Estimates from a network trained on simulations for possibly hypothetical materials (not first-principles results)

ordered SiSe<sub>0.5</sub>S<sub>1.5</sub> (space group P2/c)
functional: ML-r2SCAN+rVV10
predicted band gap E<sub>g</sub>: 2.84 eV

Ag<sub>3</sub>TeS<sub>3</sub>Br (space group R3m)
functional: ML-r2SCAN+rVV10
hole effective mass m<sub>p</sub>*: 1.12 mₑ

non-crystalline Fe<sub>73</sub>Si<sub>14</sub>B<sub>13</sub> (at.%)
functional: ML-DFT (r2SCAN)
remark: a learned potential made the glass
dens.: 6.97 g/cm^3

palladium boride Pd<sub>3</sub>B (space group Imm2)
functional: ML-DFT (r2SCAN)
Drude plasma energy ħΩ_p: 5.35 eV

nickel europium vanadium oxide Ni<sub>3</sub>Eu<sub>3</sub>V<sub>4</sub>O<sub>16</sub> (space group R32)
functional: ML-r2SCAN+U
predicted band gap E<sub>g</sub>: 0.00 eV

barium magnesium arsenide BaMg<sub>2</sub>As<sub>2</sub> (space group P-3m1), barium–magnesium anti-site defect pair, charge: 0
functional: ML-r2SCAN+rVV10
defect formation energy E<sub>form</sub> of a closely spaced antisite pair: 3.33 eV

P4/nmm BiOCl(001) on P42/nmc ZrO2(100)
functional: ML-r2SCAN+rVV10 with HSE06 band edges
hole barrier from BiOCl into ZrO<sub>2</sub>: -1.58 eV

amorphous Hf89La11 oxynitride with 38% N
functional: ML-r2SCAN+rVV10
remark: a learned potential made the glass
dens.: 9.49 g/cm^3

AuBr(001) (P4<sub>2</sub>/ncm)/GaS(0001) (P6<sub>3</sub>/mmc) interface
functional: ML-r2SCAN+rVV10 with HSE06 band edges
hole barrier from AuBr into GaS: 0.31 eV

Hf(0001)–1L-HfS<sub>2</sub> interface
functional: ML-r2SCAN+rVV10
ideal work of separation (unrelaxed): 2.71 J/m^2

MoRu<sub>7</sub> intermetallic (space group P-6m2), (0001)-oriented surface
functional: ML-RPBE
RPBE-calculated carbon adsorption energy ΔE_C*: 1.19 eV

MgTiNbN3 (space group P63mc), neutral N vacancy, N-rich
functional: ML-DFT (r2SCAN)
defect formation energy: 3.20 eV

La<sub>8</sub>NiIn<sub>3</sub> intermetallic (space group P6<sub>3</sub>mc)
functional: ML-DFT (r2SCAN)
formation energy per atom: -0.43 eV atom⁻¹

HfO<sub>2</sub>–SiO<sub>2</sub>–ZrO<sub>2</sub> glass (43 mol% HfO<sub>2</sub>, 36 mol% SiO<sub>2</sub>, 21 mol% ZrO<sub>2</sub>)
functional: ML-r2SCAN+rVV10
remark: a learned potential made the glass
formation energy: -3.41 eV atom⁻¹

Sn<sub>6</sub>VNbSb<sub>3</sub>Te<sub>8</sub> (space group P2/c)
functional: ML-r2SCAN+rVV10
formation energy per atom: -0.24 eV atom⁻¹

MgZn4S5 (space group P3m1), Li on Zn's site, in the growth that favours it most
functional: ML-r2SCAN with HSE06 band edges
remark: further charges may be stable
midgap formation energy: -0.19 eV